ML estimates for possibly hypothetical materials (not calculations):

SnSc2ZrSe6 (R3)
functional: ML-r²SCAN
shear modulus μ: 25.0 GPa

ULi2N2 (P-3m1), (0001) surface plane
functional: ML-r²SCAN
γ_surf: 0.41 J/m²